Machine-learning estimates, not calculations

formula & system & theory & binding energy of the +4 complex [eV] \\
\hline
monoclinic HfO2 & interstitial Cu immediately neighbouring interstitial Cu & ML-estimated HSE06 & -0.65 \\